At the ML-r2SCAN+rVV10 with HSE06 band edges level, an AgSbF6 (100)/SrS (100) junction shows a VBO (AgSbF6 relative to SrS) of -2.6 eV.
At the ML-r2SCAN+rVV10 level, a two-layer Mn3Te4 slab (remark: this method failed a lab check) shows a work of adhesion (W_ad) of 0.51 J/m2.